Surrogate-model predictions

formula & case & functional & remark & ε(0/-2) referenced to the valence band edge [eV] \\
\hline
ferroelectric orthorhombic HfO2 & P in place of one O atom beside a N atom occupying an O site & estimated HSE06 & shallow levels aren't counted & 3.32 \\